Surrogate-model predictions (not calculations)

ML-DFT (r2SCAN) predicts that the (011) surface of Sb2(SO3)2(SO4) (space group C2/c) has an ionisation energy of 7.36 eV. ML-DFT (r2SCAN) predicts that TaSeS glass (atomic ratio Ta:Se:S = 21:46:33) (remark: a learned potential made the glass) has an ε(0) of 12.4. ML-r²SCAN with HSE06 band edges predicts that the point defect Eu_{Sn} in tetragonal Be₂SnSiAs₄ (space group I4̄, No. 82) (remark: further charges may be stable) has a charge-state transition level (+/0) referenced to the VBM of 0.16 eV. ML-r²SCAN+rVV10 predicts that amorphous Ge21Se57Te22 (remark: a learned potential made the glass) has an E of 15.0 GPa. ML-r²SCAN+rVV10 gives the (211) facet of tetragonal HgCd₃Te₄ (space group I4̄2m, No. 121) an ionisation energy of 5.40 eV. ML-DFT (r2SCAN) predicts that Mg5Tl2In12Si5Sb4P20 (space group C2) has an estimated energy band gap of 0.90 eV. ML-DFT (r2SCAN) gives orthorhombic BaPd₅Si₃ (space group Cmmm, No. 65) a bulk resistivity at room temperature of 39.3 uOhm cm. ML-r²SCAN+rVV10 gives amorphous Sn55Se36Si9 oxide (remark: a learned potential made the glass) a formation energy of -1.61 eV per atom. ML-DFT (r2SCAN) predicts that Si–Sc–Mg–O glass (20.1 at.% Si, 10.4 at.% Sc, 6.7 at.% Mg and 62.7 at.% O) (remark: a learned potential made the glass) has a formation energy of -3.12 eV per atom. ML-DFT (r2SCAN) gives triclinic RbLi₂PbF₅ (space group P1, No. 1) a shear modulus G of 16.9 GPa. ML-r²SCAN+rVV10 gives Pnma Na2S5(110) on R-3c AlF3(10-14) (remark: this method failed a lab check) a work per unit area to separate the interface into two free surfaces of 0.53 J/m^2. ML-r²SCAN+rVV10 predicts that amorphous Dy75Al25 oxide (remark: a learned potential made the glass) has a formation energy of -3.59 eV per atom. ML-DFT (r2SCAN) gives monoclinic Sc₆Al₁₆Zn₂W (space group Cm, No. 8) a bare plasma frequency ω_pl of 2.95 eV. ML-DD-RSH-CAM predicts that the point defect Pb_{Tl} in tetragonal Tl₂EuP₄O₁₂ (space group I4̄, No. 82) (remark: further charges may be stable) has a charge-state transition level (+/0) referenced to the VBM of 3.17 eV. ML-r²SCAN+rVV10 with HSE06 band edges predicts that the cubic CaO(100)/monoclinic Sb₂S₃(010) heterojunction has a valence band offset (CaO relative to Sb₂S₃) of 0.19 eV. ML-DFT (r2SCAN) gives a single selenium impurity atom in fcc Cu an enthalpy of solution from the pure element of 0.71 eV. an ML model of a dielectric-dependent hybrid with spin–orbit coupling gives the LaAl₀.₇₅Sc₀.₂₅O₃/La₀.₅Y₀.₅ScO₃ interface grown on Sr₀.₅Pb₀.₅Zr₀.₂₅Sn₀.₇₅O₃(001) (remark: this method failed a lab check) a conduction band offset (La₀.₅Y₀.₅ScO₃ relative to LaAl₀.₇₅Sc₀.₂₅O₃) of 0.27 eV. ML-DFT (r2SCAN) gives In–Sn–Ga–O glass (20.2 at.% In, 13.1 at.% Sn, 4.1 at.% Ga and 62.6 at.% O) (remark: a learned potential made the glass) an ε(0) of 15.3. an ML model of a dielectric-dependent hybrid with spin–orbit coupling predicts that the Ba₀.₅Ca₀.₅TiO₃/PbHfO₃ interface grown on SrTiO₃(001) (remark: this method failed a lab check) has a valence band offset (Ba₀.₅Ca₀.₅TiO₃ relative to PbHfO₃) of -0.65 eV. ML-DFT (r2SCAN) gives hexagonal KAl₃Si (space group P6/mmm, No. 191) a formation energy per atom of 0.02 eV per atom. ML-r²SCAN and r²SCAN+rVV10 gives rhombohedral Tl₂BiInSe₄ (space group R3̄m, No. 166) an ε_inf of 13.2. ML-hybrid DFT (HSE06) predicts that monoclinic Hf₄Mg₃B₄N₃ (space group P2, No. 3) has an estimated energy band gap of 0.00 eV. ML-DFT (r2SCAN) predicts that the (101) facet of tetragonal SrSnSi₂As₄ (space group I4̄, No. 82) has a specific surface energy of 0.45 J/m^2. an ML model of a learned potential predicts that GeS glass (atomic ratio Ge:S = 13:87) has a mass density of 2.15 g/cm3.